Machine-learning estimates for real and hypothetical materials (not calculations)

Formula & Method & Remark & Formation energy [eV per atom] \\
\hline
a-Ta0.64Si0.36O0.973N0.898 & ML-r2SCAN+rVV10 & a learned potential made the glass & -2.0 \\
amorphous Si70N30 oxynitride with 38% N & ML-r2SCAN+rVV10 & a learned potential made the glass & -1.8 \\